Surrogate-model predictions

When Y substituting for Hf next to the Li interstitial in monoclinic HfO2 (space group P21/c) is calculated with ML-predicted HSE06 (remark: shallow levels aren't counted), the -1/-2 charge-state transition energy above the VBM is 5.6 eV.